Estimates for ideal, clean interfaces

hexagonal YCu₅ (0001)/cubic Laves phase YNi₂ (111) interface / ML-r²SCAN+rVV10 / work of interfacial separation: 3.52 J m⁻²
tetragonal InGaP₂ (100) [zincblende (110)]/orthorhombic Sr₃As₄ (110) interface / ML-r²SCAN+rVV10 / work of interfacial separation: 0.87 J m⁻²
monoclinic Ga₄GeO₈ (001)/tetragonal MgH₂ (110) interface / ML-r²SCAN+rVV10 / work of interfacial separation: 2.05 J m⁻²
rock salt-structured TaN (110)/AgMg (110) interface / ML-r²SCAN+rVV10 (remark: this method has passed no lab check, and failed one on pairs that react) / work of separation (WoS): 2.76 J m⁻²
Cmce Ga(100) on Pm-3m FeNi3(111) / ML-r²SCAN+rVV10 / work of interfacial separation: 3.4 J m⁻²
orthorhombic KO (111)/rhombohedral NiBr₂ (0001) interface / ML-r²SCAN+rVV10 / work of interfacial separation: 0.31 J m⁻²
B2 VTc (111)/hcp Os (0001) interface / ML-r²SCAN+rVV10 / work of interfacial separation: 5.4 J m⁻²
trigonal Ta₂C (0001)/bcc Li (110) interface / ML-r²SCAN+rVV10 / work of interfacial separation: 2.36 J m⁻²